A fitted model's guesses for materials that may not exist.

At the ML-r²SCAN level, Ca7Sn(BO3)6 (R-3) (at 300 K) shows a lattice contribution to the thermal conductivity of 1.5 W/mK. According to ML-r²SCAN, Ho(PoO3)Cl (Pnma, no. 62) (calculated at 300 K) has a lattice contribution to the thermal conductivity of 2.3 W/mK.